| compound | theory | contact potential [eV] |
|---|---|---|
| Ta2C(01-11)/MgCu2(111) interface | ML-r2SCAN+rVV10 | 0.05 |
| R-3m LiPb(10-11) on P63/mmc Nb2InC(0001) | ML-r2SCAN+rVV10 | -1.07 |
| K(110)/VN(100) interface | ML-r2SCAN+rVV10 | -1.33 |
| AlB2-type YSi2(11-20)/ZrH2(101) interface, fit 2 | ML-r2SCAN+rVV10 | 0.05 |
| CoPt(001)/PdTe(10-11) interface, fit 3 | ML-r2SCAN+rVV10 | -0.19 |
| Pm-3m TiTc(110) on Fm-3m HfN(100) | ML-r2SCAN+rVV10 | 2.45 |
| Ir(111)/Ru(10-10) interface | ML-r2SCAN+rVV10 | 0.76 |
| Cs(110)/α-W(110) interface | ML-r2SCAN+rVV10 | -2.86 |
| V(110)/Ti5Si3(10-10) interface | ML-r2SCAN+rVV10 | 0.97 |
| CaTi2O4(001)/SrRuO3(100) interface | ML-r2SCAN+rVV10 | -1.94 |
| Ti3O(0001)/TbHg(110) interface | ML-r2SCAN+rVV10 | 0.95 |
| NbSe2(0001)/WC(10-10) interface | ML-r2SCAN+rVV10 | 0.33 |
| PdGe(101)/Pt2Si(100) interface | ML-r2SCAN+rVV10 | -0.55 |
| NiMnSb(100)/cubic NbN(100) interface | ML-r2SCAN+rVV10 | 0.79 |
| NbAs(101)/Zr5Ge3(10-10) interface | ML-r2SCAN+rVV10 | 1.10 |
| Ti2AlN(0001)/TiRu(110) interface, fit 3 | ML-r2SCAN+rVV10 | 0.33 |